Estimated by a model fitted to DFT

| Formula | Symmetry | System | Theory | Migration barrier [eV] |
|---|---|---|---|---|
| cubic InP | F-43m | migration of the zirconium interstitial, zinc-blende, charge state +2 | ML-r2SCAN meta-GGA | 1.5 |
| cubic Au | Fm-3m | diffusion of the Sr_{Au}-Va_{Au} complex, fcc | ML-r2SCAN meta-GGA | 1.5 |
| cubic NiSi2 | Fm-3m | diffusion of the Sn_{Si}-Va_{Si} complex, fluorite-type | estimated r2SCAN meta-GGA | 1.83 |
| hexagonal GaN | P6_3mc | migration of the titanium interstitial, wurtzite, charge state +4 | ML-HSE06 hybrid DFT | 1.81 |
| rhombohedral Al2O3 | R-3c | diffusion of the Mn_{Al}-Va_{Al} complex, corundum, charge state +1 | ML-predicted r2SCAN meta-GGA | 2.98 |
| tetragonal TiO2 | I4_1/amd | migration of the iron interstitial, anatase, charge state 0 | surrogate r2SCAN meta-GGA | 0.73 |
| LaAlO3 | R-3c | H migration by the interstitial mechanism, rhombohedral, charge +1 | ML-predicted HSE06 hybrid DFT | 0.5 |
| GeO2 | P3121 | Nb migration by the interstitial mechanism, α-quartz, charge +3 | surrogate r2SCAN meta-GGA | 1.69 |
| cubic ZnS | F-43m | migration of the arsenic interstitial, zinc-blende, charge state +3 | surrogate r2SCAN meta-GGA | 1.18 |
| cubic Si | Fd-3m | migration of the platinum interstitial, diamond-cubic, charge state +2 | ML-estimated HSE06 hybrid DFT | 0.8 |
| cubic ZnTe | F-43m | migration of the gold interstitial, zinc-blende, charge state +1 | ML-predicted r2SCAN meta-GGA | 0.42 |
| hexagonal BeO | P6_3mc | migration of the phosphorus interstitial, wurtzite, charge state -1 | ML-estimated r2SCAN meta-GGA | 1.29 |
| orthorhombic Si2N2O | Cmc2_1 | migration of the chromium interstitial, orthorhombic, charge state +3 | surrogate HSE06 hybrid DFT | 0.7 |
| cubic GaP | F-43m | migration of the germanium interstitial, zinc-blende, charge state +4 | ML-predicted r2SCAN meta-GGA | 1.86 |
| hexagonal AlN | P6_3mc | migration of the arsenic interstitial, wurtzite, charge state +3 | surrogate HSE06 hybrid DFT | 1.93 |
| tetragonal ZrSiO4 | I4_1/amd | migration of the bromine interstitial, zircon-type, charge state -1 | ML-estimated r2SCAN meta-GGA | 0.14 |
| BAs | F-43m | Si migration by the interstitial mechanism, zinc-blende, charge 0 | ML-predicted r2SCAN meta-GGA | 1.18 |
| SiC | F-43m | Cr migration by the interstitial mechanism, 3C, charge +2 | ML-HSE06 hybrid DFT | 3.39 |
| TiN | Fm-3m | Cu migration by the vacancy mechanism, rock-salt, on N's site, paired with a vacancy of N | estimated r2SCAN meta-GGA | 3.45 |
| tetragonal ZrO2 | P4_2/nmc | migration of the boron interstitial, tetragonal, charge state -1 | estimated r2SCAN meta-GGA | 1.51 |
| HfO2 | Pca21 | As migration by the vacancy mechanism, polar orthorhombic, on O's site, paired with a vacancy of O, charge +1 | ML-predicted r2SCAN meta-GGA | 2.04 |
| C | Fd-3m | Au migration by the interstitial mechanism, diamond-cubic, charge 0 | ML-r2SCAN meta-GGA | 4.65 |
| cubic Sc2O3 | Ia-3 | migration of the palladium interstitial, bixbyite, charge state +3 | estimated r2SCAN meta-GGA | 2.01 |
| rhombohedral YOF | R-3m | migration of the lanthanum interstitial, rhombohedral, charge state +3 | estimated r2SCAN meta-GGA | 2.64 |